Machine-learning estimates, not calculations

[surrogate HSE] β-Ga₂O₃, As at the O position paired with C at the O position (As_O–C_O): E_b (Fermi energy at mid-gap, isolated defects minus complex) = 1.87 eV
[surrogate HSE] rutile GeO2 (P42/mnm), Al on Ge's site next to In on Ge's site: E_b ((Al_Ge–In_Ge)′′ formed from Al_Ge′ + In_Ge′, isolated defects minus complex) = -0.41 eV
[ML-estimated HSE] diamond cubic Si (Fd3̄m), Pd on a lattice site paired with the Cl interstitial (Pd_Si–Clᵢ): E_b (neutral pair from neutral constituents, isolated defects minus complex) = 1.47 eV
[ML-predicted HSE] cubic In₂O₃, Cl at the O position paired with Si at the In position (Cl_O–Si_In): E_b (Fermi level at the host's own trapped hole's level, isolated defects minus complex) = -0.07 eV
[surrogate HSE] theta-Al₂O₃ (C2/m), In at the Al position paired with the Li interstitial (In_Al–Liᵢ): E_b ((In_Al–Liᵢ)• formed from In_Al× + Liᵢ•, isolated defects minus complex) = 0.06 eV
[ML-predicted HSE] zinc-blende SeZn (F4̄3m), P at the Se position paired with the H interstitial (P_Se–Hᵢ): E_b (Fermi energy at the valence band edge, isolated defects minus complex) = 0.98 eV
[estimated HSE] GaInO₄Zn (P2/m), Hf at the Zn position paired with W at the Zn position (Hf_Zn–W_Zn), ordered alloy structure: E_b ((Hf_Zn–W_Zn)•• formed from Hf_Zn•• + W_Zn• + e⁻, isolated defects minus complex) = -0.14 eV
[ML-predicted HSE] hafnon (HfO₄Si), Mn at the Hf position paired with N at the O position (Mn_Hf–N_O): E_b ((Mn_Hf–N_O)′′ formed from Mn_Hf′ + N_O′, isolated defects minus complex) = 0.11 eV
[surrogate HSE] alpha-Ge, Bi on a lattice site paired with Lu on a lattice site (Bi_Ge–Lu_Ge): E_b (neutral pair from neutral constituents, isolated defects minus complex) = 1.24 eV
[ML-HSE] polar orthorhombic HfO₂ (Pca2₁), Ag at the Hf position paired with the F interstitial (Ag_Hf–Fᵢ): E_b (Fermi energy at the conduction band edge, isolated defects minus complex) = 0.1 eV
[ML-predicted HSE] monoclinic O₂Zr, S at the O position paired with Si at the Zr position (S_O–Si_Zr): E_b (Fermi energy at the conduction band edge, isolated defects minus complex) = 0.79 eV
[surrogate HSE] 3C-CSi (F4̄3m), B at the Si position paired with the O interstitial (B_Si–Oᵢ): E_b ((B_Si–Oᵢ)• formed from B_Si× + Oᵢ•, isolated defects minus complex) = 1.88 eV
[ML-predicted HSE] low quartz (O₂Si), P at the O position paired with the Be interstitial (P_O–Beᵢ): E_b ((P_O–Beᵢ)•• formed from P_O× + Beᵢ••, isolated defects minus complex) = 0.87 eV
[ML-estimated HSE] 2H-MoS2 (P63/mmc), Nb on Mo's site next to Zn on Mo's site: E_b ((Nb_Mo–Zn_Mo)× formed from Nb_Mo′ + Zn_Mo× + h⁺, isolated defects minus complex) = 0.27 eV
[ML-estimated HSE] ordered Hf₀.₅Zr₀.₅O₂ (Pc), Ag at the Zr position paired with the Na interstitial (Ag_Zr–Naᵢ), ordered alloy structure: E_b ((Ag_Zr–Naᵢ)× formed from Ag_Zr′ + Naᵢ•, isolated defects minus complex) = 0.76 eV
[estimated HSE] N₂OSi₂ (Cmc2₁), F at the N position paired with Ga at the N position (F_N–Ga_N): E_b ((F_N–Ga_N)••• formed from F_N•• + Ga_N•, isolated defects minus complex) = -0.52 eV
[estimated HSE] wurtzite GaN, S at the N position paired with the Na interstitial (S_N–Naᵢ): E_b (neutral pair from neutral constituents, isolated defects minus complex) = -0.42 eV
[ML-HSE] wurtzite AlN (P63mc), As on Al's site next to Sn on Al's site: E_b (neutral pair from neutral constituents, isolated defects minus complex) = 0.65 eV
[ML-HSE] beta-N₄Si₃, C at the N position paired with Sn at the Si position (C_N–Sn_Si): E_b ((C_N–Sn_Si)× formed from C_N× + Sn_Si×, isolated defects minus complex) = 0.16 eV
[ML-predicted HSE] cubic O₃Sc₂, C at the O position paired with W at the Sc position (C_O–W_Sc): E_b ((C_O–W_Sc)′′ formed from C_O′′ + W_Sc×, isolated defects minus complex) = 1.36 eV
[ML-estimated HSE] diamond (C), Be on a lattice site paired with the Ni interstitial (Be_C–Niᵢ): E_b ((Be_C–Niᵢ)′′ formed from Be_C′′ + Niᵢ×, isolated defects minus complex) = 0.92 eV
[surrogate HSE] 2H-WS2 (P63/mmc), Zr on W's site next to a vacancy of S: E_b ((Zr_W–V_S)′′ formed from Zr_W′′ + V_S×, isolated defects minus complex) = 0.31 eV
[ML-estimated HSE] hexagonal La₂O₃, C at the La position paired with the vanadium interstitial: E_b ((C_La–vanadiumᵢ)′′′ formed from C_La′′′ + vanadiumᵢ×, isolated defects minus complex) = 3.39 eV
[ML-HSE] wurtzite BeO (P63mc), La on Be's site next to W on Be's site: E_b ((La_Be–W_Be)′′ formed from La_Be′ + W_Be′, isolated defects minus complex) = 2.32 eV